Compound & Symmetry & Case & Theory & Result \\
\hline
ZrSbSe & Pnma & (100) facet & ML-r²SCAN & energy of oxygen adsorption with the regularized-restored SCAN (r²SCAN) functional -0.81 eV \\
BeGaAlO4 & R-3 & (10-11) facet & ML-r²SCAN & ionization energy 6.74 eV \\